Learned estimates of DFT results for known or invented materials (not calculations):

According to ML-r2SCAN, BaY2Sn2 [P4/nmm] has an electron-phonon resistivity at 300 K of 93 micro-ohm cm.
At the ML-r2SCAN level, Cd₃Hg₃Te₇Mo₂ [P2₁/m] shows an electron-phonon resistivity at 300 K of 150 micro-ohm cm.
According to ML-r2SCAN, Hg₂Zn₃Sr [P4̄2m] has an electron-phonon resistivity at 300 K of 24.2 micro-ohm cm.
According to ML-r2SCAN, ZnLaSi₃ [I4mm] has an electron-phonon resistivity at 300 K of 19.0 micro-ohm cm.
According to ML-PBEsol + SOC, Th3Sb2S [P63/mmc] has an electron-phonon resistivity at 300 K of 36.6 micro-ohm cm.
At the ML-r2SCAN level, Ga₂Ir₂Ti [Pmmn] shows an electron-phonon resistivity at 300 K of 43.0 micro-ohm cm.
At the ML-r2SCAN level, Mo₂W₄VNb [P4̄m2] shows an electron-phonon resistivity at 300 K of 5.3 micro-ohm cm.
At the ML-r2SCAN level, TiRh3Be16Al4 [C2/m] shows an electron-phonon resistivity at 300 K of 20.4 micro-ohm cm.
According to ML-r2SCAN, ZnSr₂SbS₅ [Cmc2₁] has an electron-phonon resistivity at 300 K of 123 micro-ohm cm.
At the ML-r2SCAN level, Pd₃IrHf₂ [P4mm] shows an electron-phonon resistivity at 300 K of 12.5 micro-ohm cm.
At the ML-r2SCAN level, Ni₃HfSi₂ [P6₃/mmc] shows an electron-phonon resistivity at 300 K of 20.3 micro-ohm cm.
According to ML-PBEsol + SOC, Hf₉Rb₂N₁₂ [P31m] has an electron-phonon resistivity at 300 K of 62 micro-ohm cm.
According to ML-PBEsol, TiTeS [R3̄m] has an electron-phonon resistivity at 300 K of 76 micro-ohm cm.
According to ML-r2SCAN, Sc₅Sb₄Te [I4/m] has an electron-phonon resistivity at 300 K of 20.2 micro-ohm cm.
According to ML-r2SCAN, CrGe₉BiSe₁₄ [R3̄m] has an electron-phonon resistivity at 300 K of 143 micro-ohm cm.
At the ML-PBEsol level, Nb₅YCeC₆ [C2/m] shows an electron-phonon resistivity at 300 K of 61 micro-ohm cm.
At the ML-r2SCAN level, Ga₂Au₂Sm [I4/mmm] shows an electron-phonon resistivity at 300 K of 19.8 micro-ohm cm.
At the ML-r2SCAN level, Pt₃YSi [P4mm] shows an electron-phonon resistivity at 300 K of 16.5 micro-ohm cm.
According to ML-r2SCAN, Pd₂YLi₂ [P4/mmm] has an electron-phonon resistivity at 300 K of 11.4 micro-ohm cm.
According to ML-r2SCAN, SrCaPmPdPb2 [R3m] has an electron-phonon resistivity at 300 K of 81 micro-ohm cm.
According to ML-r2SCAN, AlCu₂Co [Pmmm] has an electron-phonon resistivity at 300 K of 9.0 micro-ohm cm.
According to ML-r2SCAN, InBa₂Sb₂ [Cmc2₁] has an electron-phonon resistivity at 300 K of 136 micro-ohm cm.
At the ML-r2SCAN level, Ti5GeN4 [Immm] shows an electron-phonon resistivity at 300 K of 41.6 micro-ohm cm.
At the ML-r2SCAN level, Co2Ni2N [Pmma] shows an electron-phonon resistivity at 300 K of 36.4 micro-ohm cm.
At the ML-r2SCAN level, Hf₄CO₃ [R3̄m] shows an electron-phonon resistivity at 300 K of 53 micro-ohm cm.
According to ML-r2SCAN, Ga₇Sr₂Ge [P4̄m2] has an electron-phonon resistivity at 300 K of 23.1 micro-ohm cm.
According to ML-r2SCAN, AlMg₆Sr₂ [C2/m] has an electron-phonon resistivity at 300 K of 22.5 micro-ohm cm.
According to ML-PBEsol, Rh₂Cu₁₀Mn₂TaSr [R3̄m] has an electron-phonon resistivity at 300 K of 36.5 micro-ohm cm.
At the ML-r2SCAN level, Ru₇Er₄Ge₆ [Im3̄m] shows an electron-phonon resistivity at 300 K of 89 micro-ohm cm.
At the ML-r2SCAN level, Hg₂Ag₃TlTi₄Zr₂ [Imma] shows an electron-phonon resistivity at 300 K of 85 micro-ohm cm.
At the ML-r2SCAN level, ScNiAl4 [P4/mmm] shows an electron-phonon resistivity at 300 K of 11.4 micro-ohm cm.
At the ML-r2SCAN level, PdH₂ [Fm3̄m] shows an electron-phonon resistivity at 300 K of 8.1 micro-ohm cm.